Formula, Space group, Method, Remark, Result
Hg4Y9Sb3Te8S2, Amm2, ML-HSE06, -, predicted VBM–CBM gap 0.00 eV
HfB2(10-11) (P6/mmm) on top of HfSiO4(101) (I4_1/amd), -, ML-r²SCAN+rVV10, this method failed a lab check, ideal work of separation (W_sep) 1.58 J/m²